# Predictions of a model fitted to DFT (not first-principles results)

When the Pa_Pt + Pt_Pa antisite pair in Pa$_3$Pt [P4$_2$/mcm, no. 132] (charge: 0) is calculated with ML-r²SCAN, the energy to exchange two nearby atoms is 1.1 eV.

When the Ir_Ni + Ni_Ir antisite pair in Ni$_3$IrGa$_4$ [I4/mmm, no. 139] (charge: 0) is calculated with ML-r²SCAN, the energy to exchange two nearby atoms is 0.0 eV.

We ran ML-r2SCAN+U on Co and Mo on each other's sites in CoGeMo4As2O16 [P-1] (charge: 0) and found that its energy to exchange two nearby atoms is 2.1 eV.

We ran ML-r²SCAN on V/Mn site exchange in tetragonal MnV$_2$O$_4$ [I4$_1$/a, no. 88] (charge: 0) and found that its energy to exchange two nearby atoms is 1.2 eV.

When the Cr_Y + Y_Cr antisite pair in Y$_6$ZrCrCu$_2$O$_{16}$ [P-1, no. 2] (charge: 0) is calculated with ML-r²SCAN, the energy to exchange two nearby atoms is 2.3 eV.

We ran ML-r²SCAN on the Ca_Fe + Fe_Ca antisite pair in Ca$_4$Fe$_2$O [I4$_1$/amd, no. 141] (charge: 0) and found that its energy to exchange two nearby atoms is 2.2 eV.

When the Ga_Pd + Pd_Ga antisite pair in ScPdGa [P-62m, no. 189] (charge: 0) is calculated with ML-r²SCAN, the energy to exchange two nearby atoms is 0.8 eV.

When the Zn_Mn + Mn_Zn antisite pair in MnZn$_8$ [I4/mmm, no. 139] (charge: 0) is calculated with ML-r²SCAN, the energy to exchange two nearby atoms is 0.1 eV.

When the Cu_Sc + Sc_Cu antisite pair in YScCu$_3$ [Cmcm, no. 63] (charge: 0) is calculated with ML-r²SCAN, the energy to exchange two nearby atoms is 1.5 eV.

When the Na_Nb + Nb_Na antisite pair in sodium triniobate [P2$_1$/c, no. 14] (charge: 0) is calculated with ML-r²SCAN, the energy to exchange two nearby atoms is 2.4 eV.

When the Li_Mn + Mn_Li antisite pair in Li$_2$MnIn$_2$Se$_5$ [Cm, no. 8] (charge: 0) is calculated with ML-r²SCAN, the energy to exchange two nearby atoms is 0.1 eV.

We ran ML-r²SCAN on As and Zn on each other's sites in LaZnAsO [R-3m] (charge: 0) and found that its energy to exchange two nearby atoms is 4.0 eV.